rhombohedral Ce$_{3}$SbS$_{6}$ (R-3m), (0001) facet; ML-r2SCAN+rVV10; ionization potential (IP) 4.64 eV